Estimates, from a fitted model

For each compound: ML-estimated Debye temperature [K]; ML-estimated average atomic volume [Å³]; ML-estimated formation enthalpy [eV/atom]
Ba0.37K0.63SbO3 | 495 14.20 -2.1
Cr4Si2GeSe3 | 348 16.82 -0.40
Mo0.5Cl0.5 | 191 21.0 -0.61
Sc2Ni0.75Co0.25Si2 (C2/m) | 525 16.23 -0.9
AlNi0.4Fe1.6Ge | 494 12.28 -0.29
Sn0.88Bi1.12Pd | 180 23.2 -0.33
HfNiSc | 254 18.42 -0.42
Te2Pd0.77Au0.23 | 202 24.6 -0.25
KCr2Si2 | 341 19.89 -0.11
Ta0.71W0.29Se2 | 201 21.4 -0.8
ONbZr | 430 14.61 -1.9
Be2SbS6 | 284 21.4 -0.57
LaGa2B2 | 440 15.46 -0.53
SiBRh3 | 392 12.18 -0.62
CaAs12Ru4 (Im-3) | 358 18.09 -0.44
Ho2CdSi2 | 338 21.0 -0.71
Dy2Mn2ZnS2O14 | 403 12.31 -2.3
BaGe4S0.05O8.95 | 420 13.47 -2.2
hexagonal Sc6Ru0.95Os0.05Se2 (P-62m) | 297 20.2 -1.0
Co5H4IO2 | 300 11.42 -0.53
Li0.05La0.95Rh4Bi12 | 158 26.2 -0.27
Mn8Yb3 | 278 17.55 -0.12
P2Au5 | 146 17.82 -0.01
Lu3.94Gd0.06Ge6Ir7 | 282 16.65 -0.9
Sr2InIrO6 | 368 13.15 -2.1
KTlS2 | 179 26.5 -0.77
NdPd2Sb2 | 207 21.6 -0.9
Co17N3Sm2 | 373 11.98 -0.19
LaGaPt3 | 238 18.45 -1.0
Er3Pd4Si4 | 321 17.21 -1.0
K2Na3Sb3O10 | 370 14.71 -1.9
ZrN0.8918O0.0182 | 559 12.20 -1.9